Estimated by a model fitted to DFT

Calculations on a F–Si defect pair (F_i–Si_Ga) in beta-gallium(III) oxide with estimated HSE06 (remark: shallow levels aren't counted) yield a transition level above valence band (+1/0) of 0.94 eV. With ML-HSE06, we obtain for a Te–B defect pair (Te_S–B_Mo) in molybdenite (molybdenum disulphide) in No. 194 (remark: shallow levels aren't counted) a transition level above valence band (0/-1) of 0.37 eV. With estimated HSE06, we obtain for a Mg–C defect pair (Mg_Ce–C_O) in ceria (cerium dioxide) (remark: shallow levels aren't counted) a transition level above valence band (0/-2) of 2.93 eV. Calculations on a Na–Cd defect pair (Na_i–Cd_Si) in quartz (silica) in No. 154 with ML-estimated HSE06 (remark: shallow levels aren't counted) yield a transition level above valence band (0/-1) of 1.88 eV.